Values estimated by a neural network for possibly hypothetical materials:

the LiBaPd (001) surface [Pnma] was studied in ML-r2SCAN meta-GGA, where its electron work function equals 2.2 eV. LiLaSeS [P2₁] was studied in ML-r2SCAN+rVV10, where its electron effective mass m* equals 0.7 m_e. YOsGe₂ [Immm] was studied in ML-r2SCAN meta-GGA, where its shear modulus μ equals 67 GPa. Within ML-r2SCAN meta-GGA, a (100)-oriented surface of GeO(SO₄) [P2₁2₁2₁] is found to have an E_vac − E_VBM of 9.2 eV. Within ML-r2SCAN+U, a neutral O vacancy (V_O) in NiHo₂TiO₆ [Ibam] (μ_O at the O-rich limit) is found to have a formation enthalpy of 5.6 eV. Within ML-HSE06 hybrid DFT, In₁₀CuAuSe₁₆ [P6₃mc] is found to have a predicted band gap of 0.4 eV. Sr₂Hf₈Fe₅S₂₄ [Fm3̄m] was studied in ML-r2SCAN+rVV10, where its plasma frequency ωp equals 0.7 eV. Within ML-r2SCAN+rVV10, amorphous Al70Ta25Ba5 oxide (remark: a learned potential made the glass) is found to have a Young's modulus of 126 GPa.